Estimates, from a fitted model

# ML-estimated indentation hardness [GPa]; ML-estimated modulus of rigidity [GPa]; ML-estimated heat of formation [eV/atom]; ML-estimated Debye temperature [K]; ML-estimated mean atomic volume [Å^3]
P6/mmm CaNi4B0.95Mn0.05, 7.1 63 -0.29 407 12.74
Cu1.1Pt0.83Pd0.14Bi0.9215Sb0.0485S2.96, 1.56 22 -0.40 215 20.3
P63/mmc Zr0.3Ti0.7Cr2, 8.7 65 -0.02 457 14.36
Bi0.2Sb0.8, 0.57 19 -0.04 176 31.5
Dy3MnAl16Cr3, 4.40 73 -0.32 482 16.78
BrBW0.98Sn0.02, 6.4 37 -0.41 245 17.23
LaGa3, 2.59 39 -0.59 287 21.6
P213 Co0.75Fe0.25Ge, 7.0 74 -0.17 400 12.66
Ru0.522Ta0.453Co1.215Pt0.81, 4.62 120 -0.32 361 13.42
Cs4Si24, 6.2 48 -0.07 414 21.2
MnCu18Sn3, 4.30 49 -0.02 305 13.24
MnPrCuS3, 2.56 34 -1.42 282 19.85
Pnma Sc5In4, 3.30 36 -0.54 276 23.0
Y(TcIn)2, 3.70 45 -0.19 251 20.1
ZrTiMoC3, 25.1 180 -0.75 737 11.15
La2S7Sn2, 2.85 31 -1.45 287 23.0
YbCo2Ge1.88Si0.12, 6.6 60 -0.56 314 15.64
YbCu1.31Al10.69, 4.38 45 -0.19 419 17.25
Nb2NiPdSn2, 5.3 57 -0.37 285 17.65
Tb2Ge4Mo3, 6.8 77 -0.57 355 17.87
Mg2Hg11, 0.75 8 -0.10 97.9 22.8
P63/mmc Mg0.5Mn0.5As, 2.88 35 -0.50 292 19.08
Co2O, 4.58 45 -0.69 363 10.38
CsB2, 5.6 24 0.08 280 22.2